Learned estimates of DFT results for known or invented materials (not first-principles results):

| Compound | Space group | System | Functional | Remark | Result |
|---|---|---|---|---|---|
| cubic RuRhCuGe | F-43m, no. 216 | - | ML-r2SCAN meta-GGA | - | elastic shear modulus 75 GPa |
| trigonal NiMg2Sn2O7 | P-3m1, no. 164 | - | ML-r2SCAN, quasi-harmonic to first order | - | r²SCAN orientation-averaged coefficient of linear thermal expansion at 300 K 7.5 ppm/°C |
| SnB4O7 | Pmn21 | N on O's site | ML-HSE06 hybrid DFT | further charges may be stable | trap level E_t − E_v (−/0) 0.86 eV |
| orthorhombic Ca2NbBiTe6 | Cmmm, no. 65 | (2 0 1) surface | ML-DFT (PBEsol) | - | E_surf 0.26 J m⁻² |
| Rh (111) on a FeB-type HfSi (210) substrate | - | - | ML-r2SCAN+rVV10 | this method failed a lab check | ideal work of separation 4.75 J m⁻² |
| monoclinic Ca2MgIn2 | C2/m, no. 12 | - | ML-r2SCAN meta-GGA | - | estimated electronic band gap 0.00 eV |
| β-Al1.25In0.25Ga0.5O3/β-Al0.25Ga1.75O3 heterojunction, coherently strained to (010)-oriented β-Al0.25Ga1.75O3 | - | - | an ML model of a dielectric-dependent hybrid + SOC | this method failed a lab check | conduction band offset (second layer relative to the first layer) -0.49 eV |
| CuZn (110) on a β-YF3-type YF3 (010) substrate | - | - | ML-r2SCAN+rVV10 | this method failed a lab check | ideal work of separation 0.32 J m⁻² |